Surrogate-model predictions

* rutile tin dioxide, titanium diffusing interstitially, charge state +1: ML-predicted HSE06 migration barrier 1.08 eV
* monoclinic hafnium oxide, titanium diffusing interstitially, charge state +1: estimated HSE06 migration barrier 2.9 eV
* cuprite cuprous oxide, zinc diffusing interstitially, charge state +2: ML-predicted r2SCAN migration barrier 0.32 eV
* zinc blende gallium antimonide, bromine diffusing interstitially, charge state -1: ML-predicted r2SCAN migration barrier 0.91 eV
* α-quartz germanium dioxide, arsenic diffusing interstitially, charge state +1: estimated r2SCAN migration barrier 0.82 eV
* garnet YAG, tungsten diffusing interstitially, charge state +3: estimated HSE06 migration barrier 1.61 eV
* zinc blende ZnS, migration of the Hf$_\text{Zn}$–Va$_\text{Zn}$ pair, charge state 0: surrogate r2SCAN migration barrier 1.57 eV
* rock salt magnesium oxide, migration of the Ge$_\text{Mg}$–Va$_\text{Mg}$ pair, charge state -2: surrogate HSE06 migration barrier 2.22 eV
* 4H-silicon carbide, migration of the Au$_\text{Si}$–Va$_\text{Si}$ pair, charge state -1: ML-HSE06 migration barrier 4.31 eV
* bixbyite scandium oxide, bromine diffusing interstitially, charge state +1: estimated r2SCAN migration barrier 1.36 eV
* TaN (P-6m2), As migration by the vacancy mechanism, WC-type, on Ta's site, paired with a vacancy of Ta: estimated r2SCAN migration barrier 3.21 eV
* rhombohedral yttrium oxyfluoride, niobium diffusing interstitially, charge state +2: ML-predicted r2SCAN migration barrier 1.82 eV
* zinc blende ZnSe, platinum diffusing interstitially, charge state +2: estimated r2SCAN migration barrier 0.78 eV
* fcc silver, migration of the Mo$_\text{Ag}$–Va$_\text{Ag}$ pair: estimated r2SCAN migration barrier 0.72 eV
* fcc platinum, migration of the Ga$_\text{Pt}$–Va$_\text{Pt}$ pair: surrogate r2SCAN migration barrier 1.22 eV
* tetragonal strontium titanate, niobium diffusing interstitially, charge state +5: estimated r2SCAN migration barrier 3.22 eV
* BAs (F-43m), N migration by the interstitial mechanism, zinc-blende, charge +3: ML-r2SCAN migration barrier 1.69 eV
* fcc iridium, migration of the B$_\text{Ir}$–Va$_\text{Ir}$ pair: ML-estimated r2SCAN migration barrier 1.58 eV
* corundum alumina, migration of the Se$_\text{O}$–Va$_\text{O}$ pair, charge state 0: ML-estimated r2SCAN migration barrier 4.96 eV
* GaP (F-43m), As migration by the vacancy mechanism, zinc-blende, on P's site, paired with a vacancy of P, charge -1: ML-predicted r2SCAN migration barrier 2.83 eV
* zircon-type ZrSiO$_{4}$, palladium diffusing interstitially, charge state +2: ML-r2SCAN migration barrier 0.81 eV
* wurtzite beryllium oxide, gallium diffusing interstitially, charge state +1: estimated HSE06 migration barrier 0.92 eV
* AlN (P63mc), Cl migration by the vacancy mechanism, wurtzite, on N's site, paired with a vacancy of N, charge +3: ML-r2SCAN migration barrier 4.53 eV
* bixbyite indium oxide, iodine diffusing interstitially, charge state -1: estimated r2SCAN migration barrier 1.64 eV
* rock salt titanium nitride, migration of the In$_\text{N}$–Va$_\text{N}$ pair: ML-r2SCAN migration barrier 3.58 eV
* tetragonal zirconia, molybdenum diffusing interstitially, charge state +3: ML-r2SCAN migration barrier 2.42 eV